These calculated values have been blurred a little, so none is exact

θ-Al2O3 (space group C2/m), migration of the Zr_Al–V_Al pair, doubly negative by approximate r2SCAN meta-GGA -> migration barrier (along [0 1 0]) 2.68 eV
4H-SiC, B_Si-V_C associate by approximate HSE06 hybrid DFT -> transition level below conduction band (0/-1) 0.83 eV